Surrogate-model predictions

4H-SiC [P63mc], As in place of one Si atom paired with an extra, interstitial Be atom by ML-HSE06 → Fermi-level-dependent binding energy at the valence band's top -1.09 eV
hexagonal GaN, nearest-neighbor pair of an O interstitial and Cl in place of one N atom by estimated HSE06 → complex binding energy with E_F at the valence band's top -0.31 eV
monoclinic HfO2, complex of P in place of one O atom and a vacancy on the Hf site by estimated HSE06 → binding energy of the complex formed via P_O(+3) + v_Hf(0) → P_O–v_Hf(+3) 8.68 eV
α-Al2O3, Ga_Al-Fe_i pair by surrogate HSE06 → reaction energy gain for Ga_Al(0) + Fe_i(+3) → Ga_Al–Fe_i(+3) 0.1 eV
h-BN, Zr on B's site next to interstitial Cu by surrogate HSE06 → binding energy of the pair in charge state 0 2.45 eV
bixbyite In2O3 [Ia-3], Be on In's site next to F on O's site by estimated HSE06 → binding energy (positive if they attract) (Be_In(0) + F_O(+1) → Be_In–F_O(+1)) 0.5 eV
β-Ga2O3 [C2/m], nearest-neighbor pair of a Li atom at an interstitial site and interstitial Co by ML-HSE06 → pair binding energy for a Fermi level at the host's own trapped hole's level -0.68 eV
molybdenite (MoS2) [P63/mmc], N_S-Li_i pair by ML-HSE06 → pair binding energy for a Fermi level at the conduction band's bottom 0.88 eV
diamond-cubic Ge [Fd-3m], Ni on Ge's site next to P on Ge's site by surrogate HSE06 → binding energy (positive if they attract) (between neutral defects) 0.89 eV
α-quartz SiO2 [P3221], Ag on Si's site next to Zr on Si's site by estimated HSE06 → binding energy when E_F lies at the conduction band's bottom -0.06 eV
Hf0.5Zr0.5O2 in hafnia's polar orthorhombic form, with Hf and Zr in alternate (001) planes, W replacing a Hf atom beside Mg substituting for Zr by ML-predicted HSE06 → binding energy (positive if they attract) (Mg_Zr(-2) + W_Hf(0) → Mg_Zr–W_Hf(-2)) 0.11 eV
monoclinic ZrO2, Ta-on-Zr substitution paired with a single Te atom replacing O at nearest-neighbour distance by estimated HSE06 → binding energy (positive if they attract) (Ta_Zr(0) + Te_O(0) → Ta_Zr–Te_O(0)) 0.46 eV